A fitted model's guesses for possibly hypothetical materials.

ML-r²SCAN predicts that SnSbF5 in Cc has a conduction-band effective mass of 1.25 m_0.

ML-r²SCAN predicts that the (11-20) face of AlN in P6cc, hexagonal has an IP of 5.89 eV.

ML-r²SCAN predicts that Cu2Ti2Y3NdO12 in Cc, monoclinic has a r2SCAN-BTE orientationally averaged lattice thermal conductivity at 300 K in the isotopically pure limit of 2.51 W m-1 K-1.

an ML model of a learned potential gives amorphous aluminum silicon lanthanum oxide (Si/(Al+Si+La) = 0.18, La/(Al+Si+La) = 0.11) a density of 3.28 g/cm³.

ML-r2SCAN+rVV10 gives bilayer CrPS3 (remark: this method failed a lab check) a work of separation W_sep of 0.270 J m⁻².

ML-DD-RSH-CAM with spin-orbit coupling predicts that AlAgTe2 in P-4m2, tetragonal has an estimated bandgap energy of 1.65 eV.

ML-r²SCAN gives Ba2Pt4AuSn3 in P-4m2 an estimated bandgap energy of 0.00 eV.

ML-r²SCAN predicts that the Pd5In3–SiGe(110) interface has an interfacial energy per unit area (γ_int) of 0.43 J m⁻².